# Learned estimates of DFT results

Calculations on a dizirconium silicide/zinc oxide (0001) Schottky contact with ML-r²SCAN with HSE06 band edges (remark: this method failed a lab check) yield an n-type SBH of -0.5 eV.